Q: What does ML-r²SCAN give for a neutral Te vacancy in K8As2Te (space group R-3m) (Te-rich)?
A: The ΔEf is 3.88 eV.

Q: What does ML-r²SCAN give for a neutral missing Ti atom in Ti3AsS3 (space group #176) (Ti-rich limit)?
A: The ΔEf is 3.20 eV.

Task: estimate the ML-r²SCAN result for a neutral missing N atom in Mn3Ti8N12 (space group #12) (N-rich limit).
Answer: ΔEf 0.96 eV

Task: estimate the ML-r²SCAN result for a neutral missing O atom in RhGeO4 (space group #65) (O-rich limit).
Answer: ΔEf 2.90 eV

Task: estimate the ML-r²SCAN result for a neutral Zn vacancy in Y3Zn3Ga8 (space group Immm) (Zn-rich).
Answer: ΔEf 0.31 eV

Q: What does ML-r²SCAN give for a neutral missing Ni atom in CoNiPd6 (space group #123) (Ni-rich limit)?
A: The ΔEf is 0.94 eV.

Q: What does ML-r²SCAN give for a neutral La vacancy in La3MnAl3In2 (space group P-62m) (La-rich)?
A: The ΔEf is 2.97 eV.

Task: estimate the ML-r²SCAN result for a neutral missing Ca atom in hibonite (CA6) (Ca-rich limit).
Answer: ΔEf 9.90 eV

Q: What does ML-r²SCAN give for a neutral In vacancy in Ca6Eu5In3Si9 (space group Cm) (In-rich)?
A: The ΔEf is 1.59 eV.

Q: What does ML-r²SCAN give for a neutral missing F atom in TlZnF3 (space group #148) (F-rich limit)?
A: The ΔEf is 5.22 eV.

Q: What does ML-r²SCAN give for a neutral missing La atom in LaSiP3O11 (space group #167) (La-rich limit)?
A: The ΔEf is 16.22 eV.

Task: estimate the ML-r2SCAN+U result for a neutral Li vacancy in Li2Ni2(SO4)3 (space group C2/c) (Li-rich).
Answer: ΔEf 5.63 eV

Q: What does ML-r²SCAN give for a neutral Ni vacancy in Ni15CuAl4 (space group P4/mmm) (Ni-rich)?
A: The ΔEf is 1.36 eV.

Task: estimate the ML-r²SCAN result for a neutral missing O atom in Bi2MnPtO8 (space group #65) (O-rich limit).
Answer: ΔEf 1.28 eV

Task: estimate the ML-r²SCAN result for a neutral S vacancy in Si6S (space group C2/c) (S-rich).
Answer: ΔEf 3.45 eV

Q: What does ML-r2SCAN+rVV10 give for a neutral missing Sc atom in RbMnScSe3 (space group #63) (Sc-rich limit)?
A: The ΔEf is 6.95 eV.